About these data: all values are estimated by a machine-learned model of the named method and are neither calculated nor measured. Some random noise has been added.

The predicted relaxed interfacial work of separation for a film of Fe(110) on Hf-ended orthorhombic perovskite-type SrHfO3(010) with O impurities at 8.3e14 cm⁻² at the interface (remark: this method failed a lab check: a work of adhesion's change between two substrates), using ML-r2SCAN+rVV10, is 1.1 J/m2.
Based on ML-HSE06, the complex binding energy (sum of the two neutral formation energies minus that of the neutral pair) for SiGe, ordered as zinc blende (the real alloy is random) containing substitutional C on the Si site and an extra Al atom between lattice sites as nearest neighbours is estimated at about 1.5 eV.
Note on Ag at a site normally held by Ge and an extra Cu atom between lattice sites on neighbouring sites in quartz-type GeO2: pair binding strength (energy by which the neutral pair lies below its separate neutral constituents) with ML-HSE06 is 4.1 eV.
We report the ML-HSE06 defect binding energy (pair and separate parts all uncharged, positive means bound) for one P atom in place of a host Si atom as a nearest neighbour of Pt at a site normally held by Si in SiGe, ordered as zinc blende (the real alloy is random) as 1.3 eV.
The ML-r2SCAN functional places the segregation energy (minimum dopant energy over interface sites minus its energy within the semiconductor) for a single Sb atom replacing Ge where Ta meets Ge(111) (remark: an idealized interface) at -1.0 eV.
The neutral binding energy (referenced to the two isolated neutral defects, positive if pairing is favoured) that ML-HSE06 assigns to rhombohedral LaAlO3 containing one B atom in place of a host Al atom and Sb substituting for O as nearest neighbours is 2.15 eV.
For one Hf atom in an interstitial position in the first coordination shell of the S-on-Si substitution in SiGe (F-43m), we find the ML-HSE06 neutral-state binding energy to be 1.8 eV.
Note that the ML-HSE06 pair binding strength (energy by which the neutral pair lies below its separate neutral constituents) for one N atom in place of a host Si atom and vanadium on the Ge sublattice side by side in SiGe, ordered as zinc blende (the real alloy is random) is about 1.9 eV.
Q: What is the ML-r2SCAN+rVV10 relaxed separation energy per unit area for the Sn(100)/YF3(010) (β-YF3 structure) junction incorporating 4.5e14 atoms/cm² of N (remark: this method failed a lab check: a work of adhesion's change between two substrates)? A: 0.4 J/m².
Based on ML-HSE06, the pair stabilization energy (energy saved by combining two neutral defects into a neutral complex) for the 1NN complex of the Sc-on-Si substitution with Li substituting for Ge in SiGe, ordered as zinc blende (the real alloy is random) is estimated at about 3.1 eV.
ML-r2SCAN predicts the dopant segregation energy for Sb at a site normally held by Si in the interfacial region of BaGe (relaxed from COD 2311050)/Si(001) (remark: an idealized interface) to be -1.1 eV.
Method: ML-HSE06; property: interstitial binding energy (relative to the existing neutral cluster and a distant neutral interstitial, positive if bound); structure: Zn at an interstitial site added to a dopant-vacancy complex of composition As3V in germanium; value: 3.9 eV.
As for Nb6C5 on Si(111) with substitutional C on the Si site at the interface (remark: an idealized interface), the segregation energy (negative when the best interface site is more stable than a site inside the semiconductor) with ML-r2SCAN comes out at about -1.28 eV.
The ML-r2SCAN functional places the segregation energy (best interface site versus semiconductor bulk, negative values favour pile-up) for N substituting for Si at the WGe2/Si(001) interface (remark: an idealized interface) at -1.82 eV.
Evaluating the dopant segregation energy (best interface site relative to the semiconductor interior, negative if the interface is preferred) for substitutional In on the Ge site at an interface site in the Ni3Ge/Ge(111) stack (remark: an idealized interface) with ML-r2SCAN gives -0.6 eV.
Using ML-HSE06, we find that the capture energy (drop in energy on adding one neutral interstitial to the neutral cluster) for a complex of one vacancy and one S on adjoining lattice sites in germanium with interstitial Na attached is 1.7 eV.
ML-r2SCAN work of separation after relaxation for YVO4(100) (zircon structure) covered first with B at an areal density of 2.2 nm^-2 and then with Ru(0001) (remark: not checked against measurements): about 0.70 J/m2.
For reference, the ML-r2SCAN interfacial segregation energy (energy at the preferred interface site, taking the semiconductor interior as zero) for Sc at an interstitial site located at the Ge(001)/amorphous TiZrO4 boundary (remark: an idealized interface; a learned potential made the glass) is -4.8 eV.
